Neural-network predictions for known or invented materials (not simulated directly):

When Sb15PdPo15 (No. 25) is calculated with ML-HSE06, the predicted bandgap energy is 0.00 eV. We ran ML-HSE06 with spin-orbit coupling on Ca2PoS (R-3m) and found that its predicted bandgap energy is 1.31 eV. We ran ML-HSE06 on In3AgSr6 (No. 2) and found that its predicted bandgap energy is 0.00 eV. We ran ML-HSE06 on TeBrCl (No. 14) and found that its predicted bandgap energy is 1.84 eV. We ran ML-HSE06 on SrCe2Sb2 (P4/nmm) and found that its predicted bandgap energy is 0.00 eV. When Ge10Mo5Se14S21 (No. 3) is calculated with ML-GW (G0W0@r2SCAN), the predicted bandgap energy is 2.22 eV. When CrLi2H2F8 (No. 12) is calculated with ML-HSE06, the predicted bandgap energy is 3.23 eV. When MnHg2CuS4 (No. 121) is calculated with ML-HSE06, the predicted bandgap energy is 0.00 eV. We ran ML-HSE06 on NiHfAs (No. 162) and found that its predicted bandgap energy is 0.00 eV. When Tl4Cr2S3O9 (P4/m) is calculated with ML-DD-r2SCANH with spin-orbit coupling, the predicted bandgap energy is 3.09 eV. When Ba3Ca4Y32Ga9 (R3m) is calculated with ML-HSE06, the predicted bandgap energy is 0.00 eV. We ran ML-HSE06 on PdMn7N2 (No. 123) and found that its predicted bandgap energy is 0.00 eV.